Estimated by a model fitted to DFT

{"formula": "I4/mcm Ni₂B(211)/I4₁md NbP(001)", "xc": "ML-estimated r2SCAN+rVV10", "work per unit area to separate the interface into two free surfaces [J/m²]": 4.7}